Predictions of a model fitted to DFT for materials that may not exist (not simulated directly):

- CuZn(110) on top of PbWO4(101) (scheelite type): ML-r2SCAN+rVV10 (remark: this method failed a lab check) contact angle 134 °
- CuZn(110) on top of Ta2C(01−11) (anti-CdI2 type): ML-r2SCAN+rVV10 (remark: this method failed a lab check) contact angle 24 °
- Cu3Au(111) on LaScO3(001) (orthorhombic perovskite structure): ML-r2SCAN+rVV10 (remark: this method failed a lab check) contact angle 108 °
- Re(0001) on top of SrO-terminated SrTiO3(001) (cubic perovskite type): ML-r2SCAN+rVV10 (remark: this method failed a lab check) contact angle 135 °
- Cr(110) on top of Sc2Si2O7(111) (thortveitite type): ML-r2SCAN+rVV10 (remark: this method failed a lab check) contact angle 119 °
- Bi(0001) on top of Ta2C(01−12) (anti-CdI2 type): ML-r2SCAN+rVV10 (remark: this method failed a lab check) contact angle 0 °
- Pd(001) on top of CoSi(110) (FeSi type): ML-r2SCAN+rVV10 (remark: this method failed a lab check) contact angle 28 °
- Mo(110) on top of NiSi2(111) (fluorite type): ML-r2SCAN+rVV10 (remark: this method failed a lab check) contact angle 78 °
- Cu3Au(111) on Ta3N5(011) (pseudobrookite structure): ML-r2SCAN+rVV10 (remark: this method failed a lab check) contact angle 102 °
- Ag(111) on top of Si2N2O(010) (sinoite type): ML-r2SCAN+rVV10 (remark: this method failed a lab check) contact angle 91 °
- Nb(110) on WO3(001) (monoclinic tungsten trioxide structure): ML-r2SCAN+rVV10 (remark: this method failed a lab check) contact angle 86 °
- La(001) on top of HfSiO4(100) (zircon type): ML-r2SCAN+rVV10 (remark: this method failed a lab check) contact angle 50 °
- Re(0001) on top of Si2N2O(110) (sinoite type): ML-r2SCAN+rVV10 (remark: this method failed a lab check) contact angle 109 °
- Ni(111) on top of Nb2C(0001) (anti-CdI2 type): ML-r2SCAN+rVV10 (remark: this method failed a lab check) contact angle 2 °
- Ca(111) on top of Co-terminated CoSi(111) (FeSi type): ML-r2SCAN+rVV10 (remark: this method failed a lab check) contact angle 0 °
- Co(0001) on top of In2O3(0001) (corundum structure): ML-r2SCAN+rVV10 (remark: this method failed a lab check) contact angle 114 °
- Al(001) on top of V-terminated V3Si(111) (A15 type): ML-r2SCAN+rVV10 (remark: this method failed a lab check) contact angle 0 °
- Pt3Sn(111) on top of TiO2(001) (brookite structure): ML-r2SCAN+rVV10 (remark: this method failed a lab check) contact angle 118 °
- TiN(001) on Re-ended ReB2(0001) (rhenium diboride structure): ML-r2SCAN+rVV10 (remark: this method failed a lab check) contact angle 55 °
- Pt3Sn(111) on top of MgO(001) (rock salt type): ML-r2SCAN+rVV10 (remark: this method failed a lab check) contact angle 120 °
- Li(110) on top of Mo2B(101) (CuAl2 type): ML-r2SCAN+rVV10 (remark: this method failed a lab check) contact angle 0 °
- Ag(001) on top of TaSi2(10−11) (C40 type): ML-r2SCAN+rVV10 (remark: this method failed a lab check) contact angle 41 °
- Ca(111) on SiO2(101) (α-cristobalite structure): ML-r2SCAN+rVV10 (remark: this method failed a lab check) contact angle 88 °
- Cr(110) on top of Mo-terminated Mo3Si(001) (A15 type): ML-r2SCAN+rVV10 (remark: this method failed a lab check) contact angle 74 °